Machine-learning estimates, not calculations

## 4H-SiC, substitutional As on the C site next to interstitial Li
ML-predicted HSE06 results
binding energy (positive if they attract) (As_C(+1) + Li_i(-1) → As_C–Li_i(0)): 0.96 eV

## zircon, ZrSiO4, N on the O sublattice paired with substitutional N on the O site at nearest-neighbour distance
ML-HSE06 results
defect-pair binding energy for N_O(+1) + N_O(+1) → N_O–N_O(+2): 3.18 eV

## germanium, complex of Be at a site normally held by Ge and the Li interstitial at nearest-neighbour separation
ML-predicted HSE06 results
binding energy of the -1 complex: 0.65 eV

## monoclinic Ga2O3, complex of Na substituting for Ga and Ta substituting for Ga
ML-predicted HSE06 results
stabilization energy of the pair in Na_Ga(-1) + Ta_Ga(+2) → Na_Ga–Ta_Ga(+1): 1.27 eV

## zinc-blende ZnTe, Si on Te's site next to interstitial C
ML-estimated HSE06 results
neutral complex dissociation energy: 2.19 eV

## cubic Y2O3 in Ia-3, P in place of one O atom next to W on the Y site
ML-HSE06 results
binding energy, neutral complex from neutral partners: 3.31 eV

## periclase (MgO), Cl on O's site next to a vacancy of O
ML-estimated HSE06 results
binding energy (positive if they attract) (Fermi level at the conduction band's bottom): 0.31 eV

## θ-Al2O3, N on O's site next to Zn on Al's site
estimated HSE06 results
binding energy for N_O(0) + Zn_Al(-1) → N_O–Zn_Al(-1): 0.14 eV